Estimated by a model fitted to DFT

Calculations on Cu at an interstitial site and the F_S substitutional defect on neighbouring sites in molybdenite (MoS2) (space group P63/mmc) with ML-HSE06 (remark: shallow levels aren't counted) yield a 0/-1 ionization level above the VBM of 1.35 eV.

Calculations on one F atom in an interstitial position paired with the Cd-on-Si substitution at nearest-neighbour distance in α-quartz SiO2 with surrogate HSE06 (remark: shallow levels aren't counted) yield a +1/0 ionization level above the VBM of 0.7 eV.